Approximate values: calculated results with some random noise added.

Density functional theory with approximate r2SCAN+rVV10 puts the work of separation for Al-terminated Ti₃AlC₂(0001) covered by Al₃Sc(111) at 2.20 J/m².
Note on P-3m1 CaMg2N2(10-11) on P-1 CaGe2O5(100): work of separation with approximate r2SCAN+rVV10 is about 2.09 J/m².
We report the approximate r2SCAN+rVV10 work of separation for P213 CoSi(100) on Fm-3m TiN(100) as 2.49 J/m².
For the work of separation for AuSn(10-11) on an YNiBi(110) substrate (remark: this method failed a lab check: work of separation), the approximate r2SCAN+rVV10 value is about 1.86 J/m².
When In₄Se₃(010) on an AlInP₂(001) [zincblende (100)] substrate is treated with approximate r2SCAN+rVV10, the work of separation is about 0.28 J/m².
According to approximate r2SCAN+rVV10, the work of separation for SrMg(111) on an AgCu₂PS₄(110) substrate (remark: this method failed a lab check: work of separation) equals 1.79 J/m².
For P-4m2 CdZnTe2(001) [zincblende (100)] on Cmcm InBr(010), we find the approximate r2SCAN+rVV10 work of separation to be 0.5 J/m².
Approximate r2SCAN+rVV10 | YOF(0001) covered by Mo(110) (remark: this method failed a lab check: a work of adhesion's change between two substrates) | work of separation | about 0.88 J/m²
If you need the work of separation for MoB(112) covered by W(110), approximate r2SCAN+rVV10 gives about 5.6 J/m².
In the case of WN(10-10) on a LaOS(201) substrate (remark: this method failed a lab check: work of separation), the work of separation from approximate r2SCAN+rVV10 is 1.6 J/m².
[approximate r2SCAN+rVV10] The work of separation for YMg(110) on an YCu₅(10-10) substrate is 3.29 J/m².
Modelling CuZn(110) on YF3(010) (β-YF3 structure) (remark: this method failed a lab check: a work of adhesion's change between two substrates) with approximate r2SCAN+rVV10, one finds that the work of separation is 0.05 J/m².
Modelling NbAs(001) on a FeP₂(101) substrate (remark: this method failed a lab check: work of separation) with approximate r2SCAN+rVV10, one finds that the work of separation is about 4.53 J/m².
Approximate r2SCAN+rVV10 predicts the work of separation for LiF(001) covered by Sb(0001) (remark: this method failed a lab check: a work of adhesion's change between two substrates) to be 0.2 J/m².
The work of separation that approximate r2SCAN+rVV10 assigns to In(101) on NiSi2(111) (fluorite structure) is about 1.3 J/m².
Applied to Pnma PbBr2(001) on F-43m InP(111)B, approximate r2SCAN+rVV10 gives the work of separation as about 1.07 J/m².
For the work of separation of P21/c BaO2H2(001) on Pnma YF3(101), approximate r2SCAN+rVV10 yields about 1.15 J/m².
